Approximate values from a learned model (not simulated directly).

formula; space group; case; method; surface energy [J m-2]
pyrochlore Tb₂Ti₂O₇; -; (211) slab; ML-r2SCAN; 1.49
Zn2TeCl3; P21/c; (010) surface; ML-r²SCAN+rVV10; 0.24
Th₃N₄; #176; (112̄0) slab; ML-r2SCAN; 1.11
CaGa₂Sb₂; #166; (0001) slab; ML-r²SCAN+rVV10; 0.75
MgP₂; #139; (110) slab; ML-r2SCAN; 0.40
Zn6Al5; Cmm2; (221) surface; ML-r2SCAN; 0.78
YCr6Si3P3; P-42m; (001) surface; ML-PBEsol; 1.86
MgTiPd₂Ga₂; #164; (112̄0) slab; ML-r2SCAN; 1.40
SrPt₅Si₂; #215; (100) slab; ML-r2SCAN; 1.05
Mg₉Bi₂IrW; #25; (010) slab; ML-r2SCAN; 0.72
CsKCl; #160; (101̄1) slab; ML-r2SCAN; 0.09
CaTe₅; #164; (112̄3) slab; ML-r²SCAN+rVV10; 0.30
ZrZn₂Ga₃; #65; (130) slab; ML-r2SCAN; 1.16
YRhGaSb₃; #164; (101̄0) slab; ML-r²SCAN+rVV10; 0.81
Ba₃In₂WO₉; #164; (202̄1) slab; ML-r²SCAN+rVV10; 1.34
La₃YO; #221; (110) slab; ML-r²SCAN+rVV10; 1.16